Estimates from a network trained on simulations (not first-principles results).

Compound	Symmetry	Functional	Conduction-band effective mass [m₀]
Ag2Mn2O6Sr	R-3m, No. 166	ML-DFT (r2SCAN)	1.35
C16H17BrV2O4	P-1	ML-r²SCAN+rVV10	21.4
Ga2Mo2Na4O10W	P-1, No. 2	ML-r²SCAN+U	0.87
BaHfO6SrZr	P2_1, No. 4	ML-DFT (r2SCAN)	0.67